{"compound": "amorphous Si0.7Nd0.3O1.85 on 4H-SiC", "method": "ML-r2SCAN with hybrid band edges", "remark": "a learned potential made the glass; this method failed a lab check; 4f levels left out", "electron barrier [eV]": 2.1}
{"compound": "a-MgO on top of Ga2AsSb", "method": "ML-r2SCAN with hybrid band edges", "remark": "a learned potential made the glass; this method failed a lab check", "electron barrier [eV]": 2.0}
{"compound": "a-Zn0.7Y0.3O0.7N0.3 on top of Ge7Sn", "method": "ML-r2SCAN with hybrid band edges", "remark": "a learned potential made the glass; this method failed a lab check", "electron barrier [eV]": 1.1}
{"compound": "a-SrO on top of GaN", "method": "ML-r2SCAN with hybrid band edges", "remark": "a learned potential made the glass; this method failed a lab check", "electron barrier [eV]": 0.9}
{"compound": "a-Nb0.5Si0.5O1.37N0.59 on top of WSe2 monolayer", "method": "ML-r2SCAN with hybrid band edges", "remark": "a learned potential made the glass; this method failed a lab check", "electron barrier [eV]": -0.1}
{"compound": "amorphous Al0.6Sr0.4O1.3 on monolayer MoS2", "method": "ML-r2SCAN with hybrid band edges", "remark": "a learned potential made the glass; this method failed a lab check", "electron barrier [eV]": 3.4}
{"compound": "a-Si0.9Ga0.1O1.19N0.51 on top of 4H-SiC", "method": "ML-r2SCAN with hybrid band edges", "remark": "a learned potential made the glass; this method failed a lab check", "electron barrier [eV]": 2.1}
{"compound": "a-Zr0.7Ta0.3O2.15 on top of 4H-SiC", "method": "ML-r2SCAN with hybrid band edges", "remark": "a learned potential made the glass; this method failed a lab check", "electron barrier [eV]": 0.3}
{"compound": "a-B0.6Sc0.4O1.5 on top of InSb", "method": "ML-r2SCAN with hybrid band edges", "remark": "a learned potential made the glass; this method failed a lab check", "electron barrier [eV]": 4.1}
{"compound": "amorphous Zr0.7Ti0.3O2 on 4H-SiC", "method": "ML-r2SCAN with hybrid band edges", "remark": "a learned potential made the glass; this method failed a lab check", "electron barrier [eV]": 0.0}
{"compound": "a-TaO1.52N0.65 on top of GaP", "method": "ML-r2SCAN with hybrid band edges", "remark": "a learned potential made the glass; this method failed a lab check", "electron barrier [eV]": 0.2}
{"compound": "a-Hf0.8La0.2O1.16N0.5 on top of WS2 monolayer", "method": "ML-r2SCAN with hybrid band edges", "remark": "a learned potential made the glass; this method failed a lab check", "electron barrier [eV]": 2.1}
{"compound": "amorphous Nb2Si2O9 on GaN", "method": "ML-r2SCAN with hybrid band edges", "remark": "a learned potential made the glass; this method failed a lab check", "electron barrier [eV]": 1.4}
{"compound": "amorphous Be1O0.61N0.26 on 4H-SiC", "method": "ML-r2SCAN with hybrid band edges", "remark": "a learned potential made the glass; this method failed a lab check", "electron barrier [eV]": 1.8}
{"compound": "a-Nd0.7Sm0.3O1.29N0.14 on top of GaN", "method": "ML-r2SCAN with hybrid band edges", "remark": "a learned potential made the glass; this method failed a lab check; 4f levels left out", "electron barrier [eV]": 1.1}
{"compound": "a-Zr0.8Ga0.2O1.38N0.35 on top of GaN", "method": "ML-r2SCAN with hybrid band edges", "remark": "a learned potential made the glass; this method failed a lab check", "electron barrier [eV]": 1.0}